Properties predicted by machine learning (not first-principles results):

We ran ML-r2SCAN+rVV10 on the (100) surface of BaCdSiSe4 in Fdd2 and found that its ionization energy is 5.64 eV.
We ran ML-DFT-r2SCAN on the (0 1 0) surface plane of V4Ta2KCsO16 in Pca21 and found that its ionization energy is 7.03 eV.
When the (111) surface of C5H8SN2Cl4 in C2/c is calculated with ML-r2SCAN+rVV10, the ionization energy is 6.11 eV.
We ran ML-DFT-r2SCAN on the (01-18) surface of Zn2AlCr3Se8 in R-3m and found that its ionization energy is 5.50 eV.